{"compound": "Cd3HgSe4", "space_group": "Pmn21", "method": "ML-r2SCAN+rVV10", "remark": "without LO-TO splitting", "highest phonon wavenumber at q = 0 (without LO–TO splitting) [cm⁻¹]": 194}
{"compound": "Ba5SrO12", "space_group": "P1", "method": "ML-r2SCAN+U", "remark": "without LO-TO splitting", "highest phonon wavenumber at q = 0 (without LO–TO splitting) [cm⁻¹]": 964}
{"compound": "BaB2O4", "space_group": "Pccn", "method": "ML-r²SCAN", "remark": "without LO-TO splitting", "highest phonon wavenumber at q = 0 (without LO–TO splitting) [cm⁻¹]": 1464}
{"compound": "Rb2Ba6Er4Zn2Br4O13", "space_group": "I4/mmm", "method": "ML-r²SCAN", "remark": "without LO-TO splitting", "highest phonon wavenumber at q = 0 (without LO–TO splitting) [cm⁻¹]": 695}
{"compound": "NiTa2O6", "space_group": "Cmmm", "method": "ML-r2SCANh", "remark": "without LO-TO splitting", "highest phonon wavenumber at q = 0 (without LO–TO splitting) [cm⁻¹]": 904}
{"compound": "Ba5O4", "space_group": "I4/mmm", "method": "ML-r²SCAN", "remark": "without LO-TO splitting", "highest phonon wavenumber at q = 0 (without LO–TO splitting) [cm⁻¹]": 317}
{"compound": "SnVSe3S3", "space_group": "P21/m", "method": "ML-r2SCAN+rVV10", "remark": "without LO-TO splitting", "highest phonon wavenumber at q = 0 (without LO–TO splitting) [cm⁻¹]": 434}
{"compound": "Fe2La2SrO7", "space_group": "I4/mmm", "method": "ML-r2SCAN+U", "remark": "without LO-TO splitting", "highest phonon wavenumber at q = 0 (without LO–TO splitting) [cm⁻¹]": 658}
{"compound": "La6MnO20As4", "space_group": "P-1", "method": "ML-HSE", "remark": "without LO-TO splitting", "highest phonon wavenumber at q = 0 (without LO–TO splitting) [cm⁻¹]": 871}
{"compound": "Na4Mg2GaFeO8", "space_group": "C2/m", "method": "ML-r2SCAN+U", "remark": "without LO-TO splitting", "highest phonon wavenumber at q = 0 (without LO–TO splitting) [cm⁻¹]": 616}
{"compound": "AlHoO3 perovskite", "method": "ML-r²SCAN", "remark": "without LO-TO splitting", "highest phonon wavenumber at q = 0 (without LO–TO splitting) [cm⁻¹]": 735}
{"compound": "Zn3Sn", "space_group": "Pmmn", "method": "ML-r²SCAN", "remark": "without LO-TO splitting", "highest phonon wavenumber at q = 0 (without LO–TO splitting) [cm⁻¹]": 185}
{"compound": "ZnPbAgCl5", "space_group": "Pmma", "method": "ML-r2SCAN+rVV10", "remark": "without LO-TO splitting", "highest phonon wavenumber at q = 0 (without LO–TO splitting) [cm⁻¹]": 302}
{"compound": "V2Si2O7", "space_group": "P-1", "method": "ML-r2SCAN+U", "remark": "without LO-TO splitting", "highest phonon wavenumber at q = 0 (without LO–TO splitting) [cm⁻¹]": 1098}
{"compound": "ScLiO2", "space_group": "Cc", "method": "ML-r²SCAN", "remark": "without LO-TO splitting", "highest phonon wavenumber at q = 0 (without LO–TO splitting) [cm⁻¹]": 624}
{"compound": "Lu3SrB10AsO23", "space_group": "P3121", "method": "ML-r²SCAN", "remark": "without LO-TO splitting", "highest phonon wavenumber at q = 0 (without LO–TO splitting) [cm⁻¹]": 1386}